Estimates, from a fitted model

For each compound: ML-estimated energy gap [eV]; ML-estimated melting point T_m [K]; ML-estimated bulk modulus [GPa]; ML-estimated enthalpy of formation [eV/atom]
Mg₀.₁₇Ba₀.₈₃Se: 3.08 1800 41.6 -2.2
O₄Sm₃: 4.67 2600 142 -3.8
BiTeBr₀.₉₄I₀.₀₆: 0.57 790 22.0 -0.43
AlAsSnTe: 0.71 1100 40.4 -0.38
Cl₂La₃LiO₄: 5.55 1800 76 -3.4
As₃Ba₆S₁₂Sb: 2.23 1300 32.9 -1.5
Mg₀.₄₄Mn₀.₅₆GeN₂: 2.75 1700 161 -0.58
Ni₂.₈₅Co₀.₁₅Sc₂P₄S₁₆: 1.57 1100 33.6 -0.75
O₄S₃Y₄: 2.79 1900 104 -3.2
Mg₀.₉Zn₀.₁SiO₃: 7.93 1700 139 -3.2
Nb₆O₂₅Ta₃V: 3.22 1700 124 -2.8
BiSBr₀.₅₃Cl₀.₄₇: 1.85 790 28.9 -0.65
Ga₁.₈₈Cu₀.₁₂O₃: 4.08 1900 188 -2.2
Sr₃Sb₄S₈.₇O₀.₃: 1.86 1000 30.8 -1.1
Pr₀.₅₁Ho₀.₄₉RuO₄: 0.68 1700 152 -2.3
Ge₀.₀₇TePb₀.₉₃: 0.30 1100 41.0 -0.34
Ce0.9Ti0.1O2: 3.12 2600 199 -3.7
Hf₀.₄₁Ti₀.₅₉Se₂: 0.25 1400 39.1 -1.3
NaSbTe₁.₉Se₀.₁: 0.57 850 24.2 -0.50
As₃Ge₂Na: 1.20 830 33.1 -0.20
O₂₃W₈: 2.78 1700 119 -2.2
Cd₂GeSe₄: 1.83 1100 38.9 -0.56
Na₀.₉₇Ag₀.₀₃Cl (#225): 7.25 970 24.9 -2.1
AsBaLaO: 1.30 1900 58 -2.4